Estimates, from a fitted model

For each compound: ML-estimated refractive index; ML-estimated static dielectric constant ε_s; ML-estimated thermal conductivity [W m⁻¹ K⁻¹]; ML-estimated bulk modulus K [GPa]
NaMnV0.24Ge1.76O6: 1.90 10.0 2.67 92
Mn4GeTeCl2O7 (No. 11): 1.91 10.9 1.45 69
Cl2H8Mn2O12S3: 1.57 6.3 1.48 31.9
Mn2H8S3P2O12: 1.63 6.7 1.47 41.0
MnAsH7CS5N: 2.00 6.8 1.23 15.7
Zn0.85Be0.15Se: 2.46 9.0 4.66 69
Ba4KTl10BrO18F2: 2.18 19.0 1.08 87
K2Co2S3O12: 1.59 6.5 2.49 41.0